Estimated by a model fitted to DFT

Q: What does surrogate r²SCAN+rVV10 give for P213 CoSi(111) on Pm-3m ScPt3(111)?
A: The ideal work of separation (W<sub>sep</sub>) is 3.66 J m-2.

Task: estimate the surrogate r²SCAN+rVV10 result for Pd(001) on ZrSi2(001) (C49 structure) (remark: this method has passed no lab check, and failed one on pairs that react).
Answer: separation work 4.31 J m-2

Q: What does surrogate r²SCAN+rVV10 give for BaPd (010) [Cmcm]/InTe (111) [Fm-3m]?
A: The ideal work of separation (W<sub>sep</sub>) is 1.25 J m-2.

Task: estimate the surrogate r²SCAN+rVV10 result for Ag (111) [Fm-3m]/Mo<sub>3</sub>B<sub>2</sub> (201) [P4/mbm].
Answer: ideal work of separation (W<sub>sep</sub>) 2.6 J m-2